Machine-learning estimates, not calculations

{"formula": "alpha-quartz GeO2", "sg": "P3121", "case": "C on O's site next to interstitial H", "xc": "ML-HSE06", "remark": "shallow levels aren't counted", "transition level ε(+1/+3) measured from the VBM [eV]": 1.42}
{"formula": "C (carbon)", "sg": "Fd3̄m", "case": "defect pair of a C self-interstitial and a vanadium interstitial", "xc": "estimated HSE06", "remark": "shallow levels aren't counted", "transition level ε(0/+1) measured from the VBM [eV]": 2.84}
{"formula": "hexagonal boron nitride", "case": "Li-W pair (Li_{B}–W_{B})", "xc": "ML-estimated HSE06", "remark": "shallow levels aren't counted", "transition level ε(0/+1) measured from the VBM [eV]": 1.78}
{"formula": "hexagonal lanthanum sesquioxide", "case": "F-Cu pair (F_{O}–Cuᵢ)", "xc": "ML-predicted HSE06", "remark": "shallow levels aren't counted", "transition level ε(+2/+3) measured from the VBM [eV]": 1.76}